ML estimates (not first-principles results):

Calculations on LaAl3Ni2WO11 (Pbam) with ML-DFT-HSE06 yield an ε_inf of 4.14.

Calculations on bilayer Fe2PTe2 with ML-r2SCAN+rVV10 (remark: this method failed a lab check) yield a work of separation W_sep of 0.362 J/m2.

With ML-r2SCAN+U, we obtain for CoCuO4Zn2 (R3m, no. 160) a shear modulus of 48.1 GPa.

Calculations on a H interstitial defect (H_i) in Ag2GeS3 (Cmc21, no. 36) with an ML model of the study of a defect (r2SCAN, against HSE06's band edges) (remark: further charges may be stable) yield an E_form (mid-gap Fermi level, growth conditions favoring the defect) of 1.03 eV.